A fitted model's guesses (not simulated directly):

According to ML-r²SCAN, the (0001) surface of MgSnF6 (P-31c) (from the bulk band edges) has an ionization potential (IP) of 11.50 eV.